formula	symmetry	theory	predicted energy band gap [eV]
Gd$_5$Y$_3$O$_{12}$	C2, no. 5	ML-r2SCANh	5.1
Cs2Hf2Bi2O	I4/mmm	ML-r2SCAN	0.0
Tl$_2$Mn$_3$O$_7$	P$\bar{1}$, no. 2	ML-r2SCAN+U	0.9
ordered Mg$_{0.75}$Zn$_{0.25}$O	R$\bar{3}$c, no. 167	ML-TASK	5.1